1. InNbBaO4 (C2/m, no. 12): ML-DFT (r2SCAN) direction-averaged phonon thermal conductivity of the isotopically pure crystal at 300 K from the Boltzmann transport equation with r2SCAN 1.14 W/(m·K)
2. Ni3SiO5 (Pc, no. 7), temp. 300 K: ML-DFT (r2SCAN) monoisotopic lattice thermal conductivity 7.4 W/(m·K)
3. SnTeO3 (Pnma, no. 62), temp. 300 K: ML-r²SCAN+U monoisotopic lattice thermal conductivity 1.38 W/(m·K)
4. CsGaAs4 (C2), temperature: 300: ML-r²SCAN+rVV10 direction-averaged phonon thermal conductivity of the isotopically pure crystal at 300 K from the Boltzmann transport equation with r2SCAN 1.79 W/(m·K)
5. Cd7InP16 (P1), at 300 K: ML-DFT (r2SCAN) monoisotopic lattice thermal conductivity 3.7 W/(m·K)
6. LaFeTl2Te4 (I-42m, no. 121), temp. 300 K: ML-r²SCAN+rVV10 monoisotopic lattice thermal conductivity 0.38 W/(m·K)
7. scandium sulfate (C2/m, no. 12), temp. 300 K: ML-DFT (r2SCAN) monoisotopic lattice thermal conductivity 1.33 W/(m·K)
8. AgCdLi3S4 (P-1, no. 2), temp. 300 K: ML-DFT (r2SCAN) monoisotopic lattice thermal conductivity 1.71 W/(m·K)
9. Sr2FeScO5 (Pm): ML-DFT (r2SCAN) direction-averaged phonon thermal conductivity of the isotopically pure crystal at 300 K from the Boltzmann transport equation with r2SCAN 3.15 W/(m·K)
10. Th2SrS5 (P21/c, no. 14): ML-r²SCAN+rVV10 direction-averaged phonon thermal conductivity of the isotopically pure crystal at 300 K from the Boltzmann transport equation with r2SCAN 2.02 W/(m·K)
11. Mg2Cd8Te5Se2S3 (P-4m2): ML-DFT (r2SCAN) direction-averaged phonon thermal conductivity of the isotopically pure crystal at 300 K from the Boltzmann transport equation with r2SCAN 3.4 W/(m·K)
12. Zr3HgO7 (P21/m, no. 11): ML-DFT (r2SCAN) direction-averaged phonon thermal conductivity of the isotopically pure crystal at 300 K from the Boltzmann transport equation with r2SCAN 2.55 W/(m·K)
13. SnNa3Cs2P3 (P21/c, no. 14), temperature: 300: ML-r²SCAN+rVV10 direction-averaged phonon thermal conductivity of the isotopically pure crystal at 300 K from the Boltzmann transport equation with r2SCAN 0.82 W/(m·K)
14. Tl2FeTeSe3 (P1, no. 1), temp. 300 K: ML-r²SCAN+rVV10 monoisotopic lattice thermal conductivity 0.37 W/(m·K)
15. ordered Sr2Hf0.875Ti0.125S4 (C2/m, no. 12), temperature: 300: ML-DFT (r2SCAN) direction-averaged phonon thermal conductivity of the isotopically pure crystal at 300 K from the Boltzmann transport equation with r2SCAN 1.79 W/(m·K)
16. WBi2O7 (P-1, no. 2), temperature: 300: ML-DFT (r2SCAN) direction-averaged phonon thermal conductivity of the isotopically pure crystal at 300 K from the Boltzmann transport equation with r2SCAN 2.00 W/(m·K)
17. UYK2Te4 (P2/m, no. 10), temp. 300 K: ML-r²SCAN+rVV10 monoisotopic lattice thermal conductivity 2.77 W/(m·K)
18. BaPdF5 (P-1): ML-DFT (r2SCAN) direction-averaged phonon thermal conductivity of the isotopically pure crystal at 300 K from the Boltzmann transport equation with r2SCAN 1.34 W/(m·K)
19. Cr3Si4O12 (Ama2, no. 40), temp. 300 K: ML-r²SCAN+U monoisotopic lattice thermal conductivity 5.5 W/(m·K)
20. ZnBa2S3 (Pnma, no. 62): ML-r²SCAN+rVV10 direction-averaged phonon thermal conductivity of the isotopically pure crystal at 300 K from the Boltzmann transport equation with r2SCAN 2.18 W/(m·K)
21. ordered Rb1.5Li1.5As (P-3m1, no. 164): ML-DFT (r2SCAN) direction-averaged phonon thermal conductivity of the isotopically pure crystal at 300 K from the Boltzmann transport equation with r2SCAN 1.10 W/(m·K)
22. GaCdAsS (R3m, no. 160), temp. 300 K: ML-r²SCAN+rVV10 monoisotopic lattice thermal conductivity 15.0 W/(m·K)
23. ordered Ba1.5Ca0.5Sn (Ibam, no. 72), temp. 300 K: ML-DFT (r2SCAN) monoisotopic lattice thermal conductivity 0.91 W/(m·K)
24. Au3Sm3Sb4 (I-43d, no. 220), temp. 300 K: ML-r²SCAN+rVV10 monoisotopic lattice thermal conductivity 1.74 W/(m·K)